Estimates for ideal, clean interfaces

Crystal; Functional; Remark; W_sep [J/m²]
ZrSiO4(110) (I4_1/amd) covered by Ti3Ge(110) (I-4); ML-estimated r²SCAN+rVV10; this method failed a lab check: work of separation; 1.42